ML estimates for known or invented materials:

[ML-DFT (r2SCAN)] Ni2Rh3Pt4 (C2/m): R(450 nm) = 70.8 %
[ML-DFT (r2SCAN)] BaSF (C2/m), at 300 K: thermal-conductivity-weighted median phonon group velocity = 2.15 km/s
[ML-DFT (r2SCAN)] ordered ThZr0.5Ti1.5C3 (C2/m): Im ε_inter at ħω = 0.75 eV = 30.6
[ML-DFT (r2SCAN)] ZnNbSbO6 (P42nm), at T = 300 K: heat-capacity-weighted anharmonic linewidth-to-frequency ratio in percent = 2.42
[ML-DFT (r2SCAN)] FeCo2Os (Cmcm): elastic constant C33 = 393 GPa
[ML-DFT (r2SCAN)] Sr2Zn7F18 (P-1): Debye temp. (from avg. phonon frequency) = 475 K
[ML-r²SCAN with HSE06 band edges] SrTl2O4 (Pna21), O interstitial, at the defect's most favorable μ limit (remark: further charges may be stable): formation energy at the VBM for charge state 0 = 2.17 eV
[ML-r²SCAN+rVV10] CuTiTlSe5 (P-1): DOS effective mass m*_DOS (holes) = 2.21 m₀
[ML-DFT (r2SCAN)] Er3TaN (C2/m): electronic density of states N(E_F) with SO coupling = 0.622 per eV per atom
[ML-r²SCAN shifted to the HSE06 gap] LuP5O14 (C2/c): long-wavelength refractive-index anisotropy = 0.0250
[ML-DFT (r2SCAN)] Bi3NbO7 (P-1): electronic polarizability = 24.7 Å³ per formula unit
[ML-DFT (r2SCAN)] NbCr2 (P63/mmc): paramagnetic Curie–Weiss temperature = 18 K
[ML-DFT (r2SCAN)] Ca2CoSi3 (Cmcm): R(550 nm) = 42.4 %
[ML-DFT (r2SCAN)] La2Ni3PdAs4 (P-4m2): ZPE = 26.9 meV per atom
[ML-r²SCAN shifted to the HSE06 gap] ordered Ba0.5Sr1.5LaTaCu2O8 (I4/mcm): direct absorption coefficient at 589 nm = 0.0 per μm
[ML-DFT (r2SCAN)] Cs2SiSeS2 (Imm2): total integrated IR intensity = 1477 km/mol
[ML-DFT (r2SCAN)] La2ZnF8 (C2/m): predicted E_g (direct) = 6.66 eV
[ML-DFT (r2SCAN)] Au5TaRu4 (P4/mmm): universal anisotropy index A^U = 0.98
[ML-r²SCAN+rVV10] LiGa(110) on hexagonal MoTe2(0001): shortest distance across the interface = 2.83 angstrom
[ML-DFT (r2SCAN)] VFe2Al3 (P-3m1): Im ε_inter at ħω = 3 eV = 13.9
[ML-DFT (r2SCAN)] BaZn2 (Imma): Poisson's ratio (μ) = 0.368
[ML-DFT (r2SCAN)] Hf24Sn35Ge5 (P3m1): energy of cohesion = 4.82 eV/atom
[ML-DFT (r2SCAN)] Ba3Nd4O9 (R32): max. energy harvesting FoM = 0.20 GPa
[ML-DFT (r2SCAN)] Ca2SrHf2O7 (I4/mmm): DOS effective mass m*_DOS (holes) = 4.6 m₀
[ML-DFT (r2SCAN)] Ti3Nb2CuTeAuO4 (P1): heat of formation with spin-orbit effects included = -1.83 eV/atom
[ML-r²SCAN with HSE06 band edges] PtSi3P2 (P1), P-site O, at the defect's most favorable μ limit (remark: further charges may be stable): formation energy at the VBM for charge state 0 = 2.52 eV
[ML-DFT (r2SCAN)] SrGeV2O8 (Pmn21): ν of the strongest IR band = 745 cm⁻¹
[ML-r²SCAN+rVV10] Ni2GeTeN2 (I-4): Im ε_inter at ħω = 1.25 eV = 17.2
[ML-r²SCAN+SOC] CoHfF6 (Cmme): valence-band spin-splitting energy = 0.00 meV
[ML-r²SCAN+rVV10 and r²SCAN] CaSiTe4 (Imm2): max. e31,f (clamped film) = 0.66 C/m2
[ML-DFT (r2SCAN)] Sc2Zn2In (P4/mbm): R(550 nm) = 51.9 %
[ML-r²SCAN+U] Sr5CoO6 (C2/m), (111) facet: mean of the two principal surface stresses (tension positive) = 0.48 N/m